Calculated results with some random noise added

With approximate HSE06, we obtain for B occupying one Al site immediately neighbouring Mg occupying one Al site in wurtzite AlN a binding energy (attraction positive) for B_Al(0) + Mg_Al(-1) → B_Al–Mg_Al(-1) of -0.06 eV. With approximate HSE06, we obtain for the Ge_Si-Zn_Si pair in silicon a binding energy (positive if they attract) (Ge_Si(0) + Zn_Si(+1) → Ge_Si–Zn_Si(+1)) of 0.14 eV. Calculations on phosphorus on the carbon site paired with interstitial carbon in 4H-SiC with approximate HSE06 yield a complex binding energy with E_F at the conduction band's bottom of 0.66 eV. With approximate HSE06, we obtain for the Cd_Ga-Li_Ga pair in wurtzite GaN a pair binding energy (Cd_Ga(-1) + Li_Ga(-2) → Cd_Ga–Li_Ga(-3)) of -0.82 eV. Calculations on the Al_Ge substitutional defect paired with S on the Ge sublattice at nearest-neighbour distance in germanium with approximate HSE06 yield a binding energy associated with Al_Ge(-1) + S_Ge(+2) → Al_Ge–S_Ge(+1) of 1.07 eV. With approximate HSE06, we obtain for the Hf-on-In substitution immediately neighbouring a single C atom replacing O in bixbyite In2O3 (remark: the host may rearrange around C_O–Hf_In(+5); C_O–Hf_In(+5) may not be converged; the host may rearrange around C_O(+4)) a stabilization energy of the pair in C_O(+4) + Hf_In(+1) → C_O–Hf_In(+5) of -2.01 eV. With approximate HSE06, we obtain for Ge on La's site next to N on O's site in hexagonal La2O3 (remark: Ge_La–N_O(+8) may not be converged; the host may rearrange around N_O(+7); N_O(+7) may not be converged) a binding energy of the +8 complex of 0.4 eV. Calculations on a complex of the La-on-Hf substitution and a single H interstitial at nearest-neighbour separation in o-HfO2 (space group Pca21) with approximate HSE06 (remark: the host may rearrange around La_Hf–H_i(+2); the host may rearrange around La_Hf(+1)) yield an association energy for La_Hf(+1) + H_i(+1) → La_Hf–H_i(+2) of -0.29 eV.